According to ML-r2SCAN, the (213) surface of HfZnGa2 in I4/mmm has a specific surface energy of 1.40 J/m^2.